Estimates, from a fitted model

For each compound: ML-estimated modulus of elasticity [GPa]; ML-estimated characteristic Debye temperature [kelvins]; ML-estimated total thermal conductivity [W m⁻¹ K⁻¹]; ML-estimated volume per atom [Å^3]; ML-estimated polycrystalline shear modulus [GPa]
TiTaCO: 334 510 18.3 10.83 134
iron monochloride: 38.4 215 3.18 19.20 14.2
ruthenium carbide: 399 587 73 9.85 162
Ba2CdSi2S7: 47.9 251 0.94 25.5 18.5
Ti3Al1.1C1.71N0.09: 291 734 30.8 13.04 124
SiPt3: 183 253 5.4 14.41 67
Mn4Si3Ti: 276 641 6.6 12.26 110
Fe0.97Ni0.03: 198 456 68 11.79 76
Pt0.9Rh0.1: 184 243 52 14.89 70
Pt0.12Ru0.88: 453 498 76 13.77 177
Cr5Ge2: 210 498 6.9 12.60 87
Gd0.8Pr0.2: 50 166 6.7 33.3 20.0
calcium zirconium borate: 160 589 7.9 11.18 62
Ta11.7Co1.3 [R-3m]: 216 266 19.9 17.41 79
Fe3.61Ge0.39Pd0.95: 153 346 20.8 12.94 55
Ho2Sb [P63/mmc]: 98 231 7.8 27.0 38.1